Estimates, from a fitted model

Columns: ML-estimated heat conductivity [W m⁻¹ K⁻¹]; ML-estimated Debye temperature [K]; ML-estimated hardness [gigapascals]; ML-estimated Young's modulus [gigapascals]
ZnGeAsP (space group I-42d) | 11 366 9 115
Ba0.94La0.001F2.06 (space group Fm-3m, No. 225) | 6.6 282 1.2 65
Se0.25S0.75 | 2.0 168 0.63 17.9
Yb2Lu2Er2Ge6Te21 | 0.63 165 1.8 41.6
Ba2Yb2Mn4Ge2O13 | 2.6 379 8.0 134
KFe2Bi2 | 2.5 158 1.9 41.7
CsSr3EuFe2O8 | 2.5 347 6.3 114
NdAsS2O | 1.7 268 2.2 72
Cs3BeF5 (space group P4/ncc, No. 130) | 0.8 180 1.3 25.2
Ba0.06Dy2Cu0.94Ge4O12 | 3.3 393 7.9 111
Sr3Sc6MnS13 | 2.0 357 3.6 95
Hg2SiS4 | 0.72 189 1.6 46.4
La3Fe5O12 | 4.3 460 8 155
FeCu2Se2BrO7 | 2.4 289 4.1 64
YbMg2P2 | 4.1 380 6.0 110
AsBrO4Pb3 | 0.9 173 1.8 40.0